Estimates for ideal, clean interfaces

When V3Si(100) deposited on ZnF2(100) is calculated with ML-r2SCAN+rVV10 (remark: this method failed a lab check: work of separation), the work per unit area to separate the interface into two free surfaces is 1.95 J m⁻².